Sr2LaGe9 (#25) was studied in ML-PBEsol + spin-orbit coupling, where its intrinsic resistivity at 300 K equals 47 μΩ-cm. MoTeSe(100) (#58) was studied in ML-r2SCAN+rVV10, where its ionization potential equals 5.16 eV. Within ML-r2SCAN+U, KH2C10O8S4 (#2) is found to have an electron effective mass of 4.7 m_e. Hg2In2S (Imma) was studied in ML-r²SCAN, where its compression modulus equals 31.5 GPa. a film of In (101) on LiF (110) was studied in ML-r2SCAN+rVV10 with HSE06 band edges, where its n-SBH equals 5.70 eV. P vacancy diffusion in Y4ScAs2P2 (#121) (path: the easiest) was studied in ML-r2SCAN+rVV10 on a learned potential's paths, where its E_mig equals 2.78 eV. Within ML-r²SCAN, Cu2SnS2 (Pm) is found to have a mh* of 0.68 m_e. Within ML-RPBE, ZnNi6Pb(10-10) (#189) is found to have a DFT (RPBE) adsorption energy for H* of -0.47 eV. Within ML-r²SCAN, a-ZrO2 with a crystalline HfWC2 overlayer (remark: a learned potential made the glass; this method failed a lab check) is found to have an EWF of 3.90 eV. Within ML-r2SCAN+rVV10 with HSE06 band edges, a PdAs2 (110) [Pa-3]/GaSb (110) [F-43m] stack (remark: this method failed a lab check) is found to have an n-SBH of 0.61 eV. TbGd2Nb2Ag4Ir6 (P6/mmm) was studied in ML-HSE06 (remark: 4f levels left out), where its predicted band gap equals 0.00 eV. Al4SnO8 (#82) was studied in ML-r2SCAN+rVV10, where its electron effective mass equals 0.44 m_e. Within ML-r²SCAN, Bi and Te on each other's sites in Bi6TeO12 (R-3) (charge: 0) is found to have a close anti-site pair energy of 1.63 eV. Within ML-r2SCAN+rVV10, Rh2S2ClBr (#8) is found to have a formation energy of -0.65 eV/atom. BaYCr4O7 (#1) was studied in ML-r2SCAN+U, where its electron effective mass equals 3.8 m_e. Sr2BiInS5 (#182) was studied in ML-r2SCAN+rVV10, where its electron effective mass equals 0.46 m_e. Within ML-r²SCAN, WRuPt (#129) is found to have a free-carrier plasma frequency of 5.28 eV. Within ML-r2SCAN+rVV10, Al0.61Si0.39O1.52N0.11 glass (remark: a learned potential made the glass) is found to have a Young's modulus E of 122 GPa. Within ML-r²SCAN, a-SiO2/a-HfO2 (oxide layer: 50% Cs + 50% Sc) (remark: a learned potential made the glass; this method failed a lab check; the HfO2 is largely crystalline) is found to have a threshold voltage shift of -1.089 V. KAlH4P4O14 (#2) was studied in ML-HSE06, where its predicted band gap equals 7.74 eV. Within ML-r²SCAN, a-Al2O3 with a LuV overlayer, interfacial oxygen 7 nm⁻² (remark: a learned potential made the glass) is found to have a work of adhesion Wad for rigid separation of 2.84 J/m². AlAs0.5P0.5/In0.125Al0.875As0.0625P0.9375 on AlAs0.5625P0.4375(001) was studied in ML-HSE06 + spin-orbit coupling (remark: this method failed a lab check), where its ΔEc (In0.125Al0.875As0.0625P0.9375 relative to AlAs0.5P0.5) equals -0.07 eV. ZrB12 on Si(001), with segregated Au was studied in ML-r2SCAN with HSE06 band edges (remark: this method failed a lab check), where its n-SBH equals 0.43 eV. C23H14N2 (P21) was studied in ML-HSE06, where its predicted band gap equals 2.61 eV. MgCr2GaTe2At7 (#12) was studied in ML-HSE06 with spin-orbit coupling where it matters, averaged at 300 K, where its average hole effective mass (HSE06) equals 0.68 m_e. Within ML-r²SCAN, a-SiO2 with a RuSc overlayer (remark: a learned potential made the glass) is found to have a work of adhesion Wad for rigid separation of 2.63 J/m². Within ML-r2SCAN+rVV10, bilayer TcSeS (remark: this method failed a lab check) is found to have an interfacial work of separation of 0.332 J/m². Ir dissolved in Al at 750 K was studied in ML-r²SCAN, where its GB segregation free energy equals -0.62 eV. Within ML-r2SCAN+rVV10, Na2ZnGeO4 (#7) (remark: without LO-TO splitting) is found to have a highest optical phonon frequency at Γ of 761 cm-1. Within ML-r²SCAN, the (11-1) surface of Rb2Ti2HgO2F12 (C2/c) is found to have an ionization potential of 8.15 eV. C on P's site in Al2Ga3B3P8 (R3m) (in the growth that favours it most) was studied in ML-r2SCAN with HSE06 band edges (remark: further charges may be stable), where its defect formation energy E^f for a mid-gap Fermi level equals 1.22 eV. Within ML-r2SCAN+U+rVV10, CsTlVFe2Br2Cl2 (#9) is found to have a mh* of 6.5 m_e.